# Surrogate-model predictions for materials that may not exist (not simulated directly)

Calculations on F(i) in orthorhombic Ca2(BO3)F in Pnma, no. 62 with ML-DFT-HSE06 (remark: further charges may be stable) yield a trap level Et − Ev (−1/0) of 1.1 eV.
Calculations on V(Se) in monoclinic arsenic monoselenide (AsSe) in P21/c, no. 14 with ML-r2SCAN+rVV10 with HSE06 band edges (remark: further charges may be stable) yield a trap level Et − Ev (−1/0) of 1.5 eV.
With ML-r2SCAN with HSE06 band edges, we obtain for V(As) in tetragonal Mg2SnGeAs4 in I-4, no. 82 (remark: further charges may be stable) a trap level Et − Ev (−1/0) of 0.8 eV.
With ML-r2SCAN+rVV10 with HSE06 band edges, we obtain for Pt(Li) in triclinic Li2Mo3Se4 (lithium molybdenum selenide) in P-1, no. 2 (remark: further charges may be stable) a trap level Et − Ev (−1/0) of 1.0 eV.
With ML-DFT-HSE06, we obtain for Be vacancy in Mg3BeTe4 in P-43m (remark: further charges may be stable) a trap level Et − Ev (−1/0) of 0.9 eV.
With ML-r2SCAN with HSE06 band edges, we obtain for I(O) in hexagonal YCuO2 (yttrium copper oxide) in P63/mmc, no. 194 (remark: further charges may be stable) a trap level Et − Ev (−1/0) of 2.9 eV.
With ML-r2SCAN with HSE06 band edges, we obtain for Mg(Ga) in monoclinic ordered In0.25Ga0.75N in Cm, no. 8 (remark: further charges may be stable) a trap level Et − Ev (−1/0) of 0.1 eV.
Calculations on V(Se) in orthorhombic Na2PdSeS in Imm2, no. 44 with ML-DD-RSH-CAM (remark: further charges may be stable) yield a trap level Et − Ev (−1/0) of 2.1 eV.
Calculations on La(Th) in β-thorium tetrachloride with ML-r2SCAN+rVV10 with HSE06 band edges (remark: further charges may be stable) yield a trap level Et − Ev (−1/0) of 1.1 eV.
Calculations on Li vacancy in LiBe4P3 in I-4m2 with ML-r2SCAN with HSE06 band edges (remark: further charges may be stable) yield a trap level Et − Ev (−1/0) of 0.0 eV.
Calculations on Dy(K) in scheelite-type KOsO4 with ML-r2SCAN with HSE06 band edges (remark: further charges may be stable; 4f levels left out) yield a trap level Et − Ev (−1/0) of 2.2 eV.
With ML-DFT-HSE06, we obtain for O(F) in orthorhombic barium zinc fluoride (BaZnF4) in Cmc21, no. 36 (remark: further charges may be stable) a trap level Et − Ev (−1/0) of 2.7 eV.
Calculations on As(S) in hexagonal scandium oxysulfide (Sc2O2S) in P63/mmc, no. 194 with ML-r2SCAN with HSE06 band edges (remark: further charges may be stable) yield a trap level Et − Ev (−1/0) of 1.3 eV.
With ML-DFT-HSE06, we obtain for Ge(As) in monoclinic ScAs2 (scandium arsenide) in Cc, no. 9 (remark: further charges may be stable) a trap level Et − Ev (−1/0) of 0.1 eV.
With ML-r2SCAN with HSE06 band edges, we obtain for Pd on Ca's site in CaO in Fm-3m (remark: further charges may be stable) a trap level Et − Ev (−1/0) of 3.6 eV.
With ML-DFT-HSE06, we obtain for O on S's site in MgZn2Se2S in Cmc21 (remark: further charges may be stable) a trap level Et − Ev (−1/0) of 3.2 eV.
With ML-DFT-HSE06, we obtain for V(O) in monoclinic PdSiO4 in C2/c, no. 15 (remark: further charges may be stable) a trap level Et − Ev (−1/0) of 2.2 eV.
With ML-DFT-HSE06, we obtain for N(S) in monoclinic Pt2SnS6 (platinum tin sulfide) in C2/m, no. 12 (remark: further charges may be stable) a trap level Et − Ev (−1/0) of 1.1 eV.
With ML-DFT-HSE06, we obtain for H on P's site in Ca2CuZn2P3 in P63/mmc (remark: further charges may be stable) a trap level Et − Ev (−1/0) of 0.3 eV.
Calculations on O(Sb) in cubic ordered AlSb0.25As0.75 in P-43m, no. 215 with ML-r2SCAN+rVV10 with HSE06 band edges (remark: further charges may be stable) yield a trap level Et − Ev (−1/0) of 1.2 eV.
Calculations on S vacancy in La6MgSn2S14 in P3 with ML-DD-RSH-CAM (remark: further charges may be stable) yield a trap level Et − Ev (−1/0) of 3.0 eV.
With ML-r2SCAN with HSE06 band edges, we obtain for N(O) in triclinic Cd2TiO4 (cadmium titanium oxide) in P-1, no. 2 (remark: further charges may be stable) a trap level Et − Ev (−1/0) of 1.6 eV.
With ML-r2SCAN with HSE06 band edges, we obtain for Zn on Y's site in Y2Hf2O7 in Fd-3m (remark: further charges may be stable) a trap level Et − Ev (−1/0) of 0.9 eV.
With ML-r2SCAN with HSE06 band edges, we obtain for O(F) in rhombohedral ZnPtF6 (zinc platinum fluoride) in R-3, no. 148 (remark: further charges may be stable) a trap level Et − Ev (−1/0) of 3.3 eV.
Calculations on Ba vacancy in Ba2RhO5 in Pnma with ML-r2SCAN with HSE06 band edges (remark: further charges may be stable) yield a trap level Et − Ev (−1/0) of 0.7 eV.
With ML-DFT-HSE06, we obtain for As(i) in tetragonal zinc tin arsenide (ZnSnAs2) in I-42d, no. 122 (remark: further charges may be stable) a trap level Et − Ev (−1/0) of 0.8 eV.
Calculations on Li on Ca's site in Ca2Si in Pnma with ML-DFT-HSE06 (remark: further charges may be stable) yield a trap level Et − Ev (−1/0) of 0.0 eV.
With ML-r2SCAN+rVV10 with HSE06 band edges, we obtain for F(Se) in trigonal ordered CaSe0.75S0.25 in P321, no. 150 (remark: further charges may be stable) a trap level Et − Ev (−1/0) of 3.2 eV.
Calculations on C(P) in monoclinic ZnGeAsP in Cc, no. 9 with ML-r2SCAN with HSE06 band edges (remark: further charges may be stable) yield a trap level Et − Ev (−1/0) of 0.0 eV.
Calculations on As(S) in triclinic AuPS4 in P-1, no. 2 with ML-DFT-HSE06 (remark: further charges may be stable) yield a trap level Et − Ev (−1/0) of 1.5 eV.
Calculations on N on S's site in TlCr5S8 in C2/m with ML-DFT-HSE06 (remark: further charges may be stable) yield a trap level Et − Ev (−1/0) of 0.2 eV.
Calculations on F(S) in orthorhombic Mg4O3S in Pmn21, no. 31 with ML-DD-RSH-CAM (remark: further charges may be stable) yield a trap level Et − Ev (−1/0) of 5.7 eV.